Estimates for ideal, clean interfaces

compound; functional; remark; work of separation [J/m2]
film of rock-salt HoS(100) on tetragonal Pd4Se(100); ML-predicted r2SCAN+rVV10; -; 2.65
LiYF4(101)–Ca(001) interface; ML-predicted r2SCAN+rVV10; this method failed a lab check: a work of adhesion's change between two substrates; 0.61